ML estimates for known or invented materials (not simulated directly)

Within ML-r²SCAN+rVV10, HfO2(110) (polar orthorhombic hafnia structure) with a CuAu(101) overlayer (remark: this method failed a lab check) is found to have a work of separation of 1.24 J/m². The (21-1) surface plane of FeW(PO4)2 [P2_1/m, no. 11] (from the bulk band edges) was studied in ML-r²SCAN+U, where its ionization energy equals 6.21 eV. BaAg2ZrI8 [P2/m, no. 10] was studied in ML-r2SCAN, where its electron effective mass equals 1.56 electron masses. The (130) surface of Ni2TaSi [Imm2] was studied in ML-r2SCAN, where its work function equals 4.57 eV.